Estimates from a network trained on simulations for known or invented materials.

- Zr₂AuGe₂ in Pmmm, no. 47: ML-r²SCAN hyperbolic window width 0.00 eV